Machine-learning estimates, not calculations

Compound; Functional; Remark; Work per unit area to separate the interface into two free surfaces [J/m²]
hexagonal tungsten diboride (0001) on a tetragonal copper gallium sulfide (101) substrate; surrogate r2SCAN+rVV10; this method failed a lab check: work of separation; 2.7
orthorhombic Ru2Si(001) on a tetragonal copper indium sulfide (101) substrate; surrogate r2SCAN+rVV10; this method failed a lab check: work of separation; 1.9
hexagonal AuSn(0001) on a tetragonal CoGa3(111) substrate; surrogate r2SCAN+rVV10; -; 2.3
Fm-3m Ag(111) on I-42d CuInSe2(103); surrogate r2SCAN+rVV10; this method failed a lab check: work of separation; 1.2